Predictions of a model fitted to DFT for materials that may not exist (not first-principles results)

We ran ML-r²SCAN+rVV10 on the RuAl(110)/KBr(001) interface (remark: this method failed a lab check) and found that its work of separation is 0.46 J/m².